Q: What does ML-r2SCAN give for Al4SrY3 (P4/mmm)?
A: The reflectance (650 nm) is 59.7 %.